Machine-learning estimates, not calculations

## film of tetragonal WSi₂ (001) on 3C-Ag (110)
ML-estimated r²SCAN+rVV10 results
work of separation per unit area: 2.26 J m-2